Surrogate-model predictions

SiGe, ordered as zinc blende (the real alloy is random), C-on-Ge substitution and a single Cr atom replacing Ge side by side by ML-predicted HSE06 => binding energy (positive if they attract) (C_Ge(0) + Cr_Ge(0) → C_Ge–Cr_Ge(0)) 0.18 eV
wurtzite AlN (P63mc), interstitial Be atom with Ni occupying one Al site as its nearest neighbour by estimated HSE06 => complex binding energy with E_F at the conduction band's bottom 0.97 eV
α-Al2O3, Ge on Al's site next to In on Al's site by surrogate HSE06 => binding energy (positive if they attract) (between neutral defects) 0.06 eV
germanium, Bi_Ge-N_Ge complex by surrogate HSE06 => neutral binding energy 1.69 eV
hafnon, HfSiO4, Al on Hf's site next to Cu on Si's site by ML-HSE06 => fixed-charge binding energy (q = -4) -0.66 eV
β-Si3N4 (P63/m), one Y atom in place of a host Si atom paired with one C atom in an interstitial position at nearest-neighbour distance by ML-HSE06 => stabilization energy of the pair in Y_Si(-1) + C_i(-2) → Y_Si–C_i(-3) -0.43 eV
wurtzite GaN (P63mc), Fe_Ga-Hf_Ga pair by surrogate HSE06 => equilibrium binding energy at mid-gap 0.09 eV
rock-salt MgO, single Y atom replacing Mg immediately neighbouring a vacant O site by estimated HSE06 => binding energy (attraction positive) for Y_Mg(+1) + v_O(+1) → Y_Mg–v_O(+2) -0.48 eV
zinc-blende ZnS, Sn on Zn's site next to interstitial Li by ML-HSE06 => charge-conserving binding energy for Sn_Zn(+2) + Li_i(+1) → Sn_Zn–Li_i(+3) -0.81 eV
HfO2 (Pca21), interstitial Li atom as a nearest neighbour of Mn on the Hf sublattice by estimated HSE06 => binding energy of the -1 complex 0.92 eV
β-Ga2O3, complex of an interstitial N atom and one Sr atom in place of a host Ga atom at nearest-neighbour separation by estimated HSE06 => binding energy (positive if they attract) (Sr_Ga(-1) + N_i(-1) → Sr_Ga–N_i(-2)) -0.13 eV
zinc-blende GaAs, Mn_i-Mn_i pair by estimated HSE06 => complex binding energy for total charge 0 0.65 eV
rutile GeO2, one C atom in place of a host O atom as a nearest neighbour of the W-on-Ge substitution by ML-predicted HSE06 => binding energy of the 0 complex 2.36 eV
wurtzite BeO, F_O-Hf_Be complex by surrogate HSE06 => association energy for F_O(-1) + Hf_Be(-2) → F_O–Hf_Be(-3) 3.66 eV
zinc-blende ZnSe (F-43m), nearest-neighbor pair of a Zn vacancy and Re in place of one Zn atom by estimated HSE06 => complex binding energy, Re_Zn(+1) + v_Zn(-1) → Re_Zn–v_Zn(0) 1.17 eV
alpha-quartz SiO2, nearest-neighbor pair of an extra, interstitial Si atom and B replacing a Si atom by ML-predicted HSE06 => energy gain upon B_Si(0) + Si_i(+2) → B_Si–Si_i(+2) 2.57 eV